Machine-learning estimates, not calculations

According to surrogate r2SCAN+rVV10, SrRuO3(010) on Ir3Ge7(100) has a work of separation of 1.7 J m-2.
According to surrogate r2SCAN+rVV10, R-3m SrCN2(01-12) on Pnma SnS(100) has a work of separation of 0.4 J m-2.
At the surrogate r2SCAN+rVV10 level, trigonal SiO2(10-10) on GaF3(01-12) shows a work of separation of 3.1 J m-2.
At the surrogate r2SCAN+rVV10 level, Fm-3m VN(100) on P21/c Co2Al9(001) shows a work of separation of 2.1 J m-2.
At the surrogate r2SCAN+rVV10 level, P4/mmm MnPd(001) on Fddd TiSi2(010) shows a work of separation of 3.1 J m-2.
At the surrogate r2SCAN+rVV10 level, Mo2N(100) on Au2O3(110) (remark: this method failed a lab check: work of separation) shows a work of separation of 4.7 J m-2.
According to surrogate r2SCAN+rVV10, ScSb(100) on B13C2(0001) has a work of separation of 1.9 J m-2.
At the surrogate r2SCAN+rVV10 level, Y2C(0001) on Na(110) shows a work of separation of 1 J m-2.
According to surrogate r2SCAN+rVV10, HfRu(110) on fcc Co(110) has a work of separation of 3.9 J m-2.
According to surrogate r2SCAN+rVV10, Immm V3B4(001) on R-3m Bi(01-12) has a work of separation of 2.8 J m-2.
According to surrogate r2SCAN+rVV10, NbAs(103) on Os(10-11) has a work of separation of 3.9 J m-2.
According to surrogate r2SCAN+rVV10, Fm-3m ErSb(100) on P21/m HfTe3(001) has a work of separation of 0.5 J m-2.